# Estimates from a network trained on simulations (not simulated directly)

Formula  Symmetry  Functional  Compression modulus [GPa]
BaSi6N8  Imm2  ML-r2SCAN  171
KSr5Ti4YScN12  P4mm  ML-r2SCAN  114
ZnIrPdPt  P4/mmm  ML-r2SCAN  231
Cu2Ru5  C2/m  ML-r2SCAN  263
MnCoTe2  R-3m  ML-r2SCAN  60
PdNi6Au  Fm-3m  ML-r2SCAN  195
CaFePtN2  Cm  ML-r2SCAN  115
Sc8SbPt2C2S10  I4/mmm  ML-r2SCAN+rVV10  101
Na12Sr2Mn2Zn3H24N18  P1  ML-r2SCAN  28
Lu17Al6RuO36  P1  ML-r2SCAN  174
TbMgScUPa2  Immm  ML-r2SCAN  65
Sr7Hf6InCuAg2  I-4m2  ML-r2SCAN  35